formula  space group  system  functional  remark  result
laurionite-type Sr(OH)I  -  (001) face, from the bulk band edges  ML-r2SCAN+rVV10  -  ionization energy 6.34 eV
orthorhombic Sn6Ge3WN14  No. 29  at 300 K  ML-r2SCAN  -  κ_L (isotopically pure) 25.2 W/(m·K)
thallium in platinum at 900 K  -  -  ML-r2SCAN  -  intergranular segregation free energy -0.41 eV
ZnSiAs2  I-42d  (110) surface  ML-r2SCAN+rVV10  -  ionization energy 5.39 eV
amorphous Ge10Si67Te23  -  -  ML-r2SCAN+rVV10  a learned potential made the glass  Young's modulus 63 GPa
junction between Ga0.75In0.25Sb and Al0.4375In0.5625Sb on In0.25Al0.75Sb(001)  -  -  ML-HSE06 + spin-orbit coupling  this method failed a lab check  VBO (In0.25Ga0.75Sb relative to In0.5625Al0.4375Sb) 0.16 eV
BeO (10-10)/InGaO3 (11-20) junction  -  -  ML-r2SCAN+rVV10 with HSE06 band edges  -  VBO (BeO relative to InGaO3) -0.46 eV
monoclinic SrMg6Zn3  No. 12  -  ML-r2SCAN+rVV10  -  formation energy from the elements -0.10 eV/atom